Compound & Theory & Remark & Conduction band lineup (second layer measured from the first layer) [eV] \\
\hline
In0.1875Al0.8125As/Al0.5Ga0.5As0.5Sb0.5 on InP(001) & ML-HSE06 with spin–orbit coupling & this method failed a lab check & 0.2 \\